Estimates for ideal, clean interfaces

Formula, Method, Remark, W_sep [J/m²]
RhSi (110) grown on V3Sb (110), ML-r²SCAN+rVV10, -, 5.31
ZrSe3 (001) grown on cubic GaN (110), ML-r²SCAN+rVV10, -, 0.4
Pt (100) grown on AgAlS2 (101), ML-r²SCAN+rVV10, this method failed a lab check: work of separation, 2.12
HfB2 (0001) grown on NaO (0001), ML-r²SCAN+rVV10, this method failed a lab check: work of separation, 3.03
film of CuAu (101) on Hf-terminated SrHfO3 (010), ML-r²SCAN+rVV10, this method failed a lab check: a work of adhesion's change between two substrates, 1.11
LaGa2 (0001) grown on LaRu2 (100), ML-r²SCAN+rVV10, -, 2.9
ZrRu (110) grown on PdGa (100), ML-r²SCAN+rVV10, -, 3.21
Ti2GaN (0001) grown on ZnSnO3 (11-20), ML-r²SCAN+rVV10, this method failed a lab check: work of separation, 4.86
Pm-3m MgPd(100) on I4/m Zr5Te4(110), ML-r²SCAN+rVV10, -, 1.93
Sr3P2O8 (0001) grown on Ba2PCl (01-12), ML-r²SCAN+rVV10, -, 0.65
WTe2 (001) grown on LaGa2 (10-12), ML-r²SCAN+rVV10, -, 1.02
film of La (111) on β-silicon nitride-structured Si3N4 (10−10), ML-r²SCAN+rVV10, this method failed its lab check, 2.61
InGaO3 (0001) grown on K3P (0001), ML-r²SCAN+rVV10, -, 1.02
Ru (0001) grown on V5Si3 (110), ML-r²SCAN+rVV10, -, 5.69
C2/m Nb2Se(100) on P63/mmc Hf(10-11), ML-r²SCAN+rVV10, -, 2.92
LuPd (110) grown on CoGa (110), ML-r²SCAN+rVV10, -, 3.02